Estimated by a model fitted to DFT

With estimated HSE06, we obtain for Al on Ga's site next to interstitial C in zinc-blende GaP (space group F-43m) a pairing energy (positive means attraction) for EF at the VBM of 0.3 eV.